Estimated by a model fitted to DFT

Formula & Theory & Remark & Work of separation [J/m²] \\
\hline
FeRh(110)/NaBr(100) stack & ML-predicted r2SCAN+rVV10 & this method failed a lab check: work of separation & 0.7 \\
Ni$_3$Si(110)/SrCN$_2$(01$\bar{1}$2) stack & ML-predicted r2SCAN+rVV10 & this method failed a lab check: work of separation & 1.22 \\
MnSb(10$\bar{1}$0)/MoC(10$\bar{1}$0) stack & ML-predicted r2SCAN+rVV10 & - & 2.46 \\
HfRu(100)/As(0001) stack & ML-predicted r2SCAN+rVV10 & - & 2.69 \\
TiAl-terminated Ti$_3$AlN(111) (antiperovskite type) with a Be(0001) overlayer & ML-predicted r2SCAN+rVV10 & this method has passed no lab check, and failed one on pairs that react & 3.82 \\
ZrSiSe(001)/CuSe$_2$(001) stack & ML-predicted r2SCAN+rVV10 & - & 0.28 \\
P4/nmm TaMoN(001) on Cmcm SrSn(111) & ML-predicted r2SCAN+rVV10 & - & 1.1 \\
ZrIr$_3$(100)/MgO(100) stack & ML-predicted r2SCAN+rVV10 & this method failed a lab check: work of separation & 1.1 \\
Pm-3m SrHg(100) on Fm-3m HfN(100) & ML-predicted r2SCAN+rVV10 & - & 1.45 \\
Al3Sc(111) on TaN-ended TaN(10−11) (tungsten carbide structure) & ML-predicted r2SCAN+rVV10 & this method has passed no lab check, and failed one on pairs that react & 3.04 \\
Imma BaAg2(112) on F-43m NbRuSb(110) & ML-predicted r2SCAN+rVV10 & this method failed a lab check: work of separation & 1.84 \\
bcc W(111)/Ta$_2$GaC(0001) stack & ML-predicted r2SCAN+rVV10 & - & 4.92 \\
MgWO$_4$($\bar{1}$11) (wolframite type) with a Ni(111) overlayer & ML-predicted r2SCAN+rVV10 & this method failed a lab check: a work of adhesion's change between two substrates & 1.1 \\
SrSnO$_3$(001) (orthorhombic perovskite type) with a TiAl(101) overlayer & ML-predicted r2SCAN+rVV10 & this method failed a lab check: a work of adhesion's change between two substrates & 3.38 \\
TaAs(001)/NiMnSb(111) stack & ML-predicted r2SCAN+rVV10 & - & 3.09 \\
RuO$_2$(101)/TbTe(100) stack & ML-predicted r2SCAN+rVV10 & - & 2.39 \\